Machine-learning estimates, not calculations

1. RuAl(110)/PdAs2(100) stack: ML-predicted r2SCAN+rVV10 work of separation per unit area 2.64 J/m²
2. HfSi(210)/WC(11-20) stack: ML-predicted r2SCAN+rVV10 work of separation per unit area 3.87 J/m²
3. Yb(110)/CuAlTe2(110) stack: ML-predicted r2SCAN+rVV10 (remark: this method failed a lab check: work of separation) work of separation per unit area 1.59 J/m²
4. BaCO3(100)/trigonal La2O3(0001) stack: ML-predicted r2SCAN+rVV10 work of separation per unit area 0.8 J/m²
5. Pt2Si(100)/YB2(11-20) stack: ML-predicted r2SCAN+rVV10 work of separation per unit area 3.87 J/m²
6. LiBr(100)/NaMgF3(101) stack: ML-predicted r2SCAN+rVV10 work of separation per unit area 0.65 J/m²
7. rhombohedral Al2O3(0001)/YSF(0001) stack: ML-predicted r2SCAN+rVV10 work of separation per unit area 1.73 J/m²
8. TiSi2(010) [Fddd]/IrSi(101) stack: ML-predicted r2SCAN+rVV10 work of separation per unit area 3.13 J/m²
9. Cmcm LaRh(111) on P-6m2 WC(10-10): ML-predicted r2SCAN+rVV10 work of separation per unit area 3.19 J/m²
10. R-3m PtCoO2(01-12) on I4/mmm VNi3(112): ML-predicted r2SCAN+rVV10 work of separation per unit area 3.27 J/m²
11. Na2PtO2(011)/NdBO3(100) stack: ML-predicted r2SCAN+rVV10 work of separation per unit area 0.72 J/m²
12. Zr2InN(0001)/TaN(10-10) [P-6m2] stack: ML-predicted r2SCAN+rVV10 work of separation per unit area 4.22 J/m²
13. Al4C3(0001)/CuScS2(11-20) stack: ML-predicted r2SCAN+rVV10 work of separation per unit area 0.99 J/m²
14. I41md NbP(103) on F-43m ZnSe(110): ML-predicted r2SCAN+rVV10 (remark: this method failed a lab check: work of separation) work of separation per unit area 0.66 J/m²
15. Pnma TiSi(110) on Pm-3n V3Sn(100): ML-predicted r2SCAN+rVV10 work of separation per unit area 4.04 J/m²
16. Cd(10-11)/Sr2Nb5O9(001) stack: ML-predicted r2SCAN+rVV10 work of separation per unit area 0.96 J/m²
17. R-3m KPrO2(10-14) on Fm-3m BaS(100): ML-predicted r2SCAN+rVV10 work of separation per unit area 0.39 J/m²
18. ZrSe3(001)/KBr(110) stack: ML-predicted r2SCAN+rVV10 work of separation per unit area 0.24 J/m²
19. Pnma Pt3Ge2(101) on R-3m Th3N4(0001): ML-predicted r2SCAN+rVV10 (remark: this method failed a lab check: work of separation) work of separation per unit area 1.5 J/m²
20. CdP2(100)/AgAlTe2(110) stack: ML-predicted r2SCAN+rVV10 work of separation per unit area 0.38 J/m²
21. FePt(101)/PdTe2(0001) stack: ML-predicted r2SCAN+rVV10 work of separation per unit area 1.81 J/m²
22. Ti2O(01-11)/NbC(100) stack: ML-predicted r2SCAN+rVV10 work of separation per unit area 2.96 J/m²
23. NbB(010)/Ni2Si(100) stack: ML-predicted r2SCAN+rVV10 work of separation per unit area 5.17 J/m²
24. Tm(10-11)/Nb3Te(111) stack: ML-predicted r2SCAN+rVV10 work of separation per unit area 2.99 J/m²
25. ferroelectric orthorhombic ZrO2(110)/MgTe(11-20) stack: ML-predicted r2SCAN+rVV10 work of separation per unit area 0.93 J/m²
26. Al(100)/NaTmS2(10-14) stack: ML-predicted r2SCAN+rVV10 (remark: this method failed a lab check: work of separation) work of separation per unit area 0.94 J/m²
27. WN(10-10)/TlBiTe2(10-14) stack: ML-predicted r2SCAN+rVV10 (remark: this method failed a lab check: work of separation) work of separation per unit area 0.56 J/m²
28. Fm-3m GeTe(100) on Pnma BaCu2Se2(100): ML-predicted r2SCAN+rVV10 work of separation per unit area 0.83 J/m²
29. CaO2(001)/Ca2Ta2O7(100) stack: ML-predicted r2SCAN+rVV10 work of separation per unit area 0.94 J/m²
30. MgAl2O4(100)/ZnSe(100) stack: ML-predicted r2SCAN+rVV10 work of separation per unit area 1.81 J/m²
31. Fm-3m Cu(110) on Pm-3n Mo3Ga(111): ML-predicted r2SCAN+rVV10 work of separation per unit area 4.16 J/m²
32. TaN(11-20) [P-6m2]/AgGaSe2(103) stack: ML-predicted r2SCAN+rVV10 (remark: this method failed a lab check: work of separation) work of separation per unit area 1.93 J/m²